Br3 Rb1 V1 (P63/mmc, hexagonal) by ML-r2SCAN+U+rVV10 (remark: without LO-TO splitting) => top zone-centre optical mode 258 1/cm
ordered Mg0.4Zn0.6Se0.2Te0.8 (I-4m2, tetragonal) by ML-r²SCAN (remark: without LO-TO splitting) => top zone-centre optical mode 299 1/cm
TlSr2SbO6 (R-3) by ML-r2SCAN+U (remark: without LO-TO splitting) => top zone-centre optical mode 704 1/cm
Ba1 Na1 P1 (P-62m, hexagonal) by ML-r2SCAN0 (remark: without LO-TO splitting) => top zone-centre optical mode 235 1/cm
Al1 P4 Se21 Ta9 (Fm-3m, cubic) by ML-r2SCAN+rVV10 (remark: without LO-TO splitting) => top zone-centre optical mode 424 1/cm
Cs2BeCrSe4 (Fddd) by ML-r2SCAN+rVV10 (remark: without LO-TO splitting) => top zone-centre optical mode 497 1/cm
Mg1 O6 Pd1 Y2 (P21/c, monoclinic) by ML-r²SCAN (remark: without LO-TO splitting) => top zone-centre optical mode 647 1/cm
Al7 Lu1 O12 (I212121, orthorhombic) by ML-r²SCAN (remark: without LO-TO splitting) => top zone-centre optical mode 861 1/cm
Ga1 Se3 Y1 (Cmc21, orthorhombic) by ML-r2SCAN+rVV10 (remark: without LO-TO splitting) => top zone-centre optical mode 273 1/cm
Tm2V2O7 (Fd-3m) by ML-r2SCAN+U (remark: without LO-TO splitting) => top zone-centre optical mode 770 1/cm
Ba1 Ge1 S2 (P21/c, monoclinic) by ML-r2SCAN+rVV10 (remark: without LO-TO splitting) => top zone-centre optical mode 357 1/cm
B1 Li2 (R3m, rhombohedral) by ML-r²SCAN (remark: without LO-TO splitting) => top zone-centre optical mode 1171 1/cm
Fe1 Hf1 Pd1 Ru1 (F-43m, cubic) by ML-r²SCAN (remark: without LO-TO splitting) => top zone-centre optical mode 210 1/cm
I1 Li1 O6 Sr2 (Cmce, orthorhombic) by ML-r²SCAN (remark: without LO-TO splitting) => top zone-centre optical mode 780 1/cm
Br1 Cs1 O3 (Pm-3m, cubic) by ML-r²SCAN (remark: without LO-TO splitting) => top zone-centre optical mode 695 1/cm
Ba3Sb2O2(PO4)4 (P-1) by ML-r²SCAN (remark: without LO-TO splitting) => top zone-centre optical mode 1188 1/cm